Task: estimate the ML-r2SCAN result for Hf7Mn7Ga7FeIr28 (space group F-43m).
Answer: states at Fermi level 0.40 per eV per atom

Q: What does ML-r2SCAN+U shifted to the HSE06 gap give for Na2CdNiCl6 (space group P21/c)?
A: The onset of direct absorption at 1 per μm is 4.5 eV.

Task: estimate the ML-r2SCAN result for Ca₃SeO₆ (space group R-3).
Answer: Debye temperature 530 K

Task: estimate the ML-r2SCAN result for Al₃ZnLa₁₂ (space group P4/mmm).
Answer: interband ε2 (3 eV) 9